1. La4AgAs3 [Pm]: ML-r²SCAN C12 43 GPa
2. Ra3In2MoO9 [P-3m1]: ML-r²SCAN hole Fröhlich coupling constant 3.6
3. YScO3 (001) (Pnma) covered by Si3Ge (110) (P-4m2) [diamond structure (100)]: ML-r2SCAN+rVV10 with HSE06 band edges conduction band discontinuity ΔEc (positive if higher in the film) -2.08 eV
4. Pm-3m VIr3(110) on C2/c NdB3O6(10-1): ML-r2SCAN+rVV10 with HSE06 band edges (remark: this method failed a lab check; 4f levels left out) hole Schottky barrier 4.02 eV
5. Sc8P3OIn4 [R-3m, #166]: ML-r²SCAN absorptive part ε2 of the interband dielectric function averaged from 800 to 2500 nm 24.2
6. GaCrMoO6 [Pc]: ML-r2SCAN+U Debye temperature 674 K
7. AlZr3Mn8 [Cm, #8]: ML-r²SCAN transport spin polarization Pt 6 %
8. Ce3In6GaFe3Ni5 [P1, #1]: ML-r²SCAN energy gain of the FM state over the most stable alternative spin configuration -11 meV per magnetic atom